Estimated by a model fitted to DFT

Calculations on a nearest-neighbor pair of a Na atom at an interstitial site and interstitial N in 4H-SiC with ML-estimated HSE06 yield a binding energy (positive if they attract) (Fermi level at mid-gap) of 0.88 eV.
With surrogate HSE06, we obtain for a complex of cadmium replacing a hafnium atom and the hafnium vacancy in monoclinic HfO2 a binding energy (positive if they attract) (Cd_Hf(-2) + v_Hf(-4) → Cd_Hf–v_Hf(-6)) of -1.3 eV.